ML-r2SCAN gives Sr₂LaScO₅ in P4̄2₁m, tetragonal an estimated band gap Eg of 3.83 eV.